Crystal & Symmetry & Functional & Reflectance (650 nm) [%] \\
\hline
La18Mg12Al5Cu25 & Cmmm & ML-r2SCAN & 63.5 \\
Au5Al2Sn2 & P-1 & ML-r2SCAN & 72.6 \\
tetragonal Sr2Pd3ZnSn4 & P-4m2 & ML-r2SCAN & 65.0 \\
tetragonal Ca2Mg4ZnGa3 & P-4m2 & ML-r2SCAN & 61.4 \\
orthorhombic CuAl6 & Cmcm & ML-r2SCAN & 86.2 \\
tetragonal YRh2Sn & I4/mmm & ML-r2SCAN & 52.1 \\
Sr2GdCu2RuO8 & P4/mmm & ML-r2SCAN & 21.7 \\
orthorhombic NdPGe & Pnma & ML-r2SCAN & 44.5 \\